Predictions of a model fitted to DFT for possibly hypothetical materials (not first-principles results).

compound; symmetry; method; result
Al₅SbAs₄; I4̄; ML-r2SCAN meta-GGA; r2SCAN-calculated ε_inf 8.7
MgZn2Te3; Imm2; ML-r2SCAN meta-GGA; r2SCAN-calculated ε_inf 6.66
CaTiWO₆; P3̄1c; ML-r2SCAN and HSE06; high-frequency dielectric constant 4.20
Ag₂ZnGeTeS₃; Cm; ML-r2SCAN meta-GGA; r2SCAN-calculated ε_inf 7.83
UO3; R-3c; ML-r2SCAN meta-GGA; r2SCAN-calculated ε_inf 5.51
Ag₂Ni₂TeO₆; C2/m; ML-HSE06 hybrid DFT; high-frequency dielectric constant 4.03
SrAl₂Si₂O₈; P4̄; ML-r2SCAN meta-GGA; r2SCAN-calculated ε_inf 2.42
ZnGa₂S₄; I4̄; ML-r2SCAN meta-GGA; r2SCAN-calculated ε_inf 5.42
C₁₅H₁₈INO; P2₁; ML-HSE06 hybrid DFT; high-frequency dielectric constant 2.82
VReN₄H₄; P1̄; ML-HSE06 hybrid DFT; high-frequency dielectric constant 6.49
Mg₂InNbO₆; R3; ML-HSE06 hybrid DFT; high-frequency dielectric constant 3.96
SrInAlSe4; P4/nbm; ML-r2SCAN and r2SCAN+rVV10; high-frequency dielectric constant 5.61
Li₂ZnGeS₄; Pmn2₁; ML-r2SCAN meta-GGA; r2SCAN-calculated ε_inf 4.59
K2NaSr2TmTe5; P1; ML-r2SCAN and r2SCAN+rVV10; high-frequency dielectric constant 5.14
Sn₃ZrO₈; P1̄; ML-r2SCAN meta-GGA; r2SCAN-calculated ε_inf 4.32
RaHf6O13; P-1; ML-r2SCANh; high-frequency dielectric constant 3.98
Sr₄Cd₃Se₆O₂₂; P2₁; ML-HSE06 hybrid DFT; high-frequency dielectric constant 2.98
CsBePO₄; Pnma; ML-r2SCAN meta-GGA; r2SCAN-calculated ε_inf 2.58
Ba₂CrO₄; P2₁/m; ML-r2SCAN+U and HSE06; high-frequency dielectric constant 3.50
Zn3CuTe4O12; P21/m; ML-r2SCAN meta-GGA; r2SCAN-calculated ε_inf 4.31
AgAlO2; R-3m; ML-HSE06 hybrid DFT; high-frequency dielectric constant 4.90
NaSrTi₂O₉; I23; ML-r2SCAN meta-GGA; high-frequency dielectric constant 3.49
CaNiTeAuO₇; P1̄; ML-r2SCAN+U and HSE06; high-frequency dielectric constant 4.66
Mn(C3H6O)2(SCN)2; P-1; ML-r2SCANh; high-frequency dielectric constant 2.87
Sr₂WTe₄O₁₂; P4/mmm; ML-r2SCAN meta-GGA; r2SCAN-calculated ε_inf 4.12
MgMn₅O₉F; P1; ML-r2SCAN+U and HSE06; high-frequency dielectric constant 4.60
Na2Ga2S3; C2/m; ML-r2SCAN meta-GGA; high-frequency dielectric constant 4.83
Na₃Si(PO₃)F₆; P1̄; ML-r2SCAN meta-GGA; r2SCAN-calculated ε_inf 2.00
Na₂CdSnS₄; P1; ML-r2SCAN meta-GGA; r2SCAN-calculated ε_inf 4.23
CuSc3O6; P-31m; ML-r2SCAN0; high-frequency dielectric constant 5.13
LiPbZnTaO6; R3; ML-r2SCAN and r2SCAN+rVV10; high-frequency dielectric constant 5.08
BaCaZr₂O₆; R3; ML-r2SCAN meta-GGA; high-frequency dielectric constant 4.13